Neural-network predictions for real and hypothetical materials (not calculations).

| compound | symmetry | functional | elastic constant (C11) [GPa] |
|---|---|---|---|
| TiCuRh$_4$V$_2$ | P4/mmm, no. 123 | ML-r2SCAN | 329 |
| V$_2$Co$_4$GaSn | R-3m, no. 166 | ML-r2SCAN | 339 |
| HfIn$_2$ | P6$_2$22, no. 180 | ML-r2SCAN | 161 |
| BaY$_2$Te$_4$ | Pnma, no. 62 | ML-r2SCAN+rVV10 | 69 |
| MnPd$_4$Co$_3$ | Pmmm, no. 47 | ML-r2SCAN | 230 |
| Ti$_3$VC$_2$Ga$_2$ | Cmmm, no. 65 | ML-r2SCAN | 331 |
| C$_4$F$_6$CdN$_8$S$_2$ | P2$_1$/c, no. 14 | ML-r2SCAN+rVV10 | 30 |
| Rb$_2$F | P-3m1, no. 164 | ML-r2SCAN | 15 |
| Ni$_5$SiAl$_4$ | P4/mmm, no. 123 | ML-r2SCAN | 235 |
| SrY$_2$Si$_2$ | P4/mbm, no. 127 | ML-r2SCAN | 116 |
| RaAl$_2$CdIn$_{15}$O$_{20}$ | Cmm2, no. 35 | ML-r2SCAN | 147 |
| ZnVAs$_2$O$_7$ | P2$_1$/c, no. 14 | ML-r2SCAN | 117 |
| K$_5$ReH$_{29}$IO$_{24}$ | P1, no. 1 | ML-r2SCAN+rVV10 | 33 |
| CsTl$_2$InF$_6$ | R-3m, no. 166 | ML-r2SCAN | 39 |
| La3RhPt | P21/m | ML-r2SCAN | 73 |
| ZnCo8 | I4/mmm | ML-r2SCAN | 352 |
| La$_4$Y$_9$As$_4$P$_8$ | I4$_1$/a, no. 88 | ML-r2SCAN | 162 |
| HfCrSn5 | P4/mmm | ML-r2SCAN | 100 |
| UBi | Pm-3m | ML-r2SCAN | 110 |
| Zr$_6$SiSb$_2$ | P-62m, no. 189 | ML-r2SCAN | 217 |
| In$_2$GaN$_3$ | Cmc2$_1$, no. 36 | ML-r2SCAN | 258 |
| EuCd$_2$P$_2$ | P-3m1, no. 164 | ML-r2SCAN+rVV10 | 122 |
| LaZrAg$_4$Zn$_2$ | P-6m2, no. 187 | ML-r2SCAN | 134 |
| Cd$_4$GaHgSb$_6$ | P-4m2, no. 115 | ML-r2SCAN | 61 |